These calculated values have been blurred a little, so none is exact

crystal	symmetry	case	functional	remark	result
4H-SiC	-	F on the C sublattice directly beside O at an interstitial site	approximate HSE06	-	binding energy (attraction positive) for F_C(0) + O_i(0) → F_C–O_i(0) 5.24 eV
monoclinic ZrO2	-	one Ga atom in place of a host Zr atom with one Sc atom in place of a host Zr atom as its nearest neighbour	approximate HSE06	the host may rearrange around Ga_Zr–Sc_Zr(0)	neutral complex dissociation energy 1.37 eV
β-Ga2O3	-	Ge_Ga substitutional defect next to one Ge atom in place of a host Ga atom	approximate HSE06	-	binding energy (positive if they attract) (between neutral defects) -0.37 eV
wurtzite GaN	-	complex of a Mg_Ga substitution and Mn in place of one Ga atom	approximate HSE06	-	binding energy of the neutral pair 1.38 eV
Hf0.5Zr0.5O2 in hafnia's polar orthorhombic form, with Hf and Zr in alternate (001) planes	-	1NN complex of substitutional Y on the Hf site with W at a site normally held by Hf	approximate HSE06	-	E_B (neutral) 3.21 eV
C	Fd-3m	complex of a Mg atom occupying a C site and S in place of one C atom	approximate HSE06	-	energy released by the reaction Mg_C(-1) + S_C(+1) → Mg_C–S_C(0) 5.5 eV
monoclinic HfO2	-	substitutional In on the Hf sublattice paired with a F atom at an interstitial site	approximate HSE06	In_Hf–F_i(0) can rearrange into a lower defect; the host may rearrange around In_Hf–F_i(0); In_Hf–F_i can rearrange into a lower defect; the host may rearrange around F_i(0); F_i can rearrange into a lower defect	pair binding energy at total charge 0 1.72 eV
α-Al2O3	R-3c	Ga at a site normally held by Al as a nearest neighbour of Ca substituting for Al	approximate HSE06	some electrons of Ca_Al–Ga_Al(-3) may be the host's own; some electrons of Ga_Al(-2) may be the host's own	energy released by the reaction Ca_Al(-1) + Ga_Al(-2) → Ca_Al–Ga_Al(-3) -0.42 eV
wurtzite ZnO	-	V_Zn-V_Zn complex	approximate HSE06	v_Zn–v_Zn(-4) may not be converged	binding energy (positive if they attract) (v_Zn(-2) + v_Zn(-2) → v_Zn–v_Zn(-4)) -1.49 eV
cubic InP	F-43m	magnesium replacing an indium atom next to substitutional tin on the indium sublattice	approximate HSE06	-	binding energy (positive if they attract) (between neutral defects) 1.21 eV
alpha-Ge	-	In on Ge's site next to interstitial Li	approximate HSE06	-	binding energy with pair and constituents neutral 1.1 eV
bulk 2H-WSe2	-	O_Se-Re_W complex	approximate HSE06	the donor level of Re_W is probably too deep	binding energy (positive if they attract) (Fermi level at the valence band's top) -0.24 eV